Calculated results with some random noise added

The Ca_Al-H_i pair in α-Al2O3 was studied in approximate HSE06, where its binding energy (positive if they attract) (Fermi level at the conduction band's bottom) equals -0.24 eV.

Zirconium at a hafnium site next to an oxygen interstitial in monoclinic HfO2 (space group P21/c) was studied in approximate HSE06, where its equilibrium binding energy at mid-gap equals -0.36 eV.